# Neural-network predictions for known or invented materials (not first-principles results)

## KFe(SeO4)2 in C2/m
ML-r²SCAN+U and HSE06 results
optical dielectric constant: 2.9

## KGe3Te4 in Cmmm
ML-DFT (r2SCAN) results
formation energy: -0.2 eV per atom

## Ca4MnFe3Pd14 in R-3
ML-DFT (r2SCAN) results
ρ(300 K): 22 μΩ-cm

## C9H6BrClS in P21/c
ML-r²SCAN and r²SCAN+rVV10 results
static dielectric constant κ: 4.1

## Ni2In3(0001) (P-3m1) on CdF2(111) (Fm-3m)
ML-r²SCAN+rVV10 results
remark: this method failed a lab check
W_sep: 0.7 J/m²

## Nb5W4 in C2
ML-DFT (PBEsol) results
bulk elastic modulus: 238 GPa

## Zn(0001) on Pt2Si(100) (ThH2 structure)
ML-r²SCAN+rVV10 results
remark: this method failed a lab check
W_sep: 2.2 J/m²

## SrMn3Ge2Pd15 in Pm
ML-DFT (PBEsol) results
ρ(300 K): 30 μΩ-cm

## Al0.375Ga0.625As/GaAs heterojunction on GaAs0.5P0.5(110)
ML-HSE06+SOC results
remark: this method failed a lab check
conduction band lineup (GaAs measured from Al0.375Ga0.625As): -0.1 eV

## Rb3IrO4 in I4/mmm, neutral O vacancy, under oxygen-rich conditions
ML-DFT (r2SCAN) results
formation energy: 2.4 eV

## V2GaCoGe2O10 in P213
ML-r²SCAN+U and HSE06 results
optical dielectric constant: 4.0

## ReSi3 in P21/m
ML-DFT (r2SCAN) results
Drude plasma energy ħΩ_p: 3.0 eV

## amorphous Ga0.8Ti0.2O1.16N0.29 on 3C-SiC
ML-r²SCAN with hybrid band edges results
remark: a learned potential made the glass; this method failed a lab check
electron barrier height: 0.5 eV

## Ti3Au/AlGaAs2(110) interface
ML-r²SCAN with HSE06 band edges results
remark: this method failed a lab check
n-type Schottky barrier: 0.7 eV

## Ti6Fe9SnGe7 in Ama2
ML-DFT (r2SCAN) results
remark: without LO-TO splitting
ω_max(Γ): 311 cm-1

## Au8Sb in I4/mmm
ML-DFT (r2SCAN) results
shear elastic modulus: 13 GPa